A fitted model's guesses

Calculations on amorphous calcium boron sodium germanium oxide (Ca₀.₅₅B₀.₂₆Na₀.₁₃Ge₀.₀₆O₁.₁₂₅) with ML-r2SCAN with HSE06's shift (remark: a learned potential made the glass; this method failed a lab check) yield an estimated Tauc gap of 5.2 eV.
Calculations on amorphous Si₂₇La₇.₄B₃.₁Zr₁.₆O₃₆.₅N₂₄.₃ with ML-r2SCAN with HSE06's shift (remark: a learned potential made the glass; this method failed a lab check) yield an estimated Tauc gap of 4.4 eV.
With ML-r2SCAN with HSE06's shift, we obtain for amorphous Sn₂Ge₃Se₅ (remark: a learned potential made the glass; this method failed a lab check) an estimated Tauc gap of 0.9 eV.
Calculations on amorphous Bi₃₅.₂Zr₇.₇O₃₄.₈N₂₂.₃ with ML-r2SCAN with HSE06's shift (remark: a learned potential made the glass; this method failed a lab check) yield an estimated Tauc gap of 2.3 eV.
Calculations on amorphous Ti-Mg-O (cation ratio Ti:Mg = 79:21) with ML-r2SCAN with HSE06's shift (remark: a learned potential made the glass; this method failed a lab check) yield an estimated Tauc gap of 4.1 eV.
With ML-r2SCAN with HSE06's shift, we obtain for amorphous Si69B31 oxynitride with 59% N (remark: a learned potential made the glass; this method failed a lab check) an estimated Tauc gap of 4.9 eV.
Calculations on amorphous Al52Ni19Si19Pb10 oxide with ML-r2SCAN with HSE06's shift (remark: a learned potential made the glass; this method failed a lab check) yield an estimated Tauc gap of 4.6 eV.
Calculations on amorphous lanthanum bismuth hafnium oxide (La₀.₅Bi₀.₄₆Hf₀.₀₄O₁.₅₂) with ML-r2SCAN with HSE06's shift (remark: a learned potential made the glass; this method failed a lab check) yield an estimated Tauc gap of 3.3 eV.
With ML-r2SCAN with HSE06's shift, we obtain for amorphous Se-Sb-Ga (8 at.% Sb and 8 at.% Ga, balance Se) (remark: a learned potential made the glass; this method failed a lab check) an estimated Tauc gap of 1.3 eV.
Calculations on amorphous In66Si14Zn13Sn7 oxide with ML-r2SCAN with HSE06's shift (remark: a learned potential made the glass; this method failed a lab check) yield an estimated Tauc gap of 2.4 eV.
With ML-r2SCAN with HSE06's shift, we obtain for In-Zn-W-O glass (cation ratio In:Zn:W = 70:20:10) (remark: a learned potential made the glass; this method failed a lab check) an estimated Tauc gap of 2.7 eV.
With ML-r2SCAN with HSE06's shift, we obtain for amorphous Sr52Si41Al7 oxide (remark: a learned potential made the glass; this method failed a lab check) an estimated Tauc gap of 5.7 eV.
With ML-r2SCAN with HSE06's shift, we obtain for amorphous Te-Ge-Ga (34 at.% Ge and 15 at.% Ga, balance Te) (remark: a learned potential made the glass; this method failed a lab check) an estimated Tauc gap of 0.5 eV.
With ML-r2SCAN with HSE06's shift, we obtain for amorphous Al-Mg-O (cation ratio Al:Mg = 79:21) (remark: a learned potential made the glass; this method failed a lab check) an estimated Tauc gap of 5.2 eV.
Calculations on amorphous Te-S (27 at.% S, balance Te) with ML-r2SCAN with HSE06's shift (remark: a learned potential made the glass; this method failed a lab check) yield an estimated Tauc gap of 0.6 eV.
Calculations on amorphous Si₂₄.₇Al₁₁.₆O₅₇.₃N₆.₄ with ML-r2SCAN with HSE06's shift (remark: a learned potential made the glass; this method failed a lab check) yield an estimated Tauc gap of 6.2 eV.
With ML-r2SCAN with HSE06's shift, we obtain for amorphous Te-Se-Sb-Ge (30 at.% Se, 19 at.% Sb and 7 at.% Ge, balance Te) (remark: a learned potential made the glass; this method failed a lab check) an estimated Tauc gap of 0.8 eV.
Calculations on a-SiCaTiON (26.4 at.% Si, 8.8 at.% Ca, 6.7 at.% Ti, 23.8 at.% O and 34.2 at.% N) with ML-r2SCAN with HSE06's shift (remark: a learned potential made the glass; this method failed a lab check) yield an estimated Tauc gap of 3.5 eV.
With ML-r2SCAN with HSE06's shift, we obtain for amorphous Zr44Hf25Si16Sr15 oxynitride with 32% N (remark: a learned potential made the glass; this method failed a lab check) an estimated Tauc gap of 3.6 eV.
With ML-r2SCAN with HSE06's shift, we obtain for amorphous B56Y44 oxynitride with 25% N (remark: a learned potential made the glass; this method failed a lab check) an estimated Tauc gap of 4.7 eV.
With ML-r2SCAN with HSE06's shift, we obtain for amorphous Hf51Ga38Ti11 oxide (remark: a learned potential made the glass; this method failed a lab check) an estimated Tauc gap of 4.4 eV.
Calculations on amorphous aluminum silicon zirconium oxide (Al₀.₇₃Si₀.₂₃Zr₀.₀₄O₁.₆₃₅) with ML-r2SCAN with HSE06's shift (remark: a learned potential made the glass; this method failed a lab check) yield an estimated Tauc gap of 5.8 eV.
Calculations on amorphous Sb45Ca29Te26 with ML-r2SCAN with HSE06's shift (remark: a learned potential made the glass; this method failed a lab check) yield an estimated Tauc gap of 1.1 eV.
With ML-r2SCAN with HSE06's shift, we obtain for amorphous Te-Se-Ge (36 at.% Se and 22 at.% Ge, balance Te) (remark: a learned potential made the glass; this method failed a lab check) an estimated Tauc gap of 1.0 eV.
With ML-r2SCAN with HSE06's shift, we obtain for amorphous Si76Zr24 oxynitride with 50% N (remark: a learned potential made the glass; this method failed a lab check) an estimated Tauc gap of 3.7 eV.
With ML-r2SCAN with HSE06's shift, we obtain for amorphous Zn40Ge36W20Ga4 oxide (remark: a learned potential made the glass; this method failed a lab check) an estimated Tauc gap of 4.2 eV.
Calculations on amorphous Si₃₀.₃Y₇.₆O₄₂.₂N₁₉.₉ with ML-r2SCAN with HSE06's shift (remark: a learned potential made the glass; this method failed a lab check) yield an estimated Tauc gap of 5.1 eV.
Calculations on amorphous Se-Ge-Te (23 at.% Ge and 18 at.% Te, balance Se) with ML-r2SCAN with HSE06's shift (remark: a learned potential made the glass; this method failed a lab check) yield an estimated Tauc gap of 1.4 eV.
Calculations on amorphous tantalum zinc hafnium oxide (Ta₀.₅₁Zn₀.₂₇Hf₀.₂₂O₁.₉₈₅) with ML-r2SCAN with HSE06's shift (remark: a learned potential made the glass; this method failed a lab check) yield an estimated Tauc gap of 4.8 eV.
With ML-r2SCAN with HSE06's shift, we obtain for amorphous S-Si (11 at.% Si, balance S) (remark: a learned potential made the glass; this method failed a lab check) an estimated Tauc gap of 2.6 eV.
Calculations on amorphous Hf₃₅.₈₈Zr₀.₇₃O₄₃.₇₄N₁₉.₆₅ with ML-r2SCAN with HSE06's shift (remark: a learned potential made the glass; this method failed a lab check) yield an estimated Tauc gap of 3.6 eV.
With ML-r2SCAN with HSE06's shift, we obtain for amorphous Te-B (12 at.% B, balance Te) (remark: a learned potential made the glass; this method failed a lab check) an estimated Tauc gap of 0.6 eV.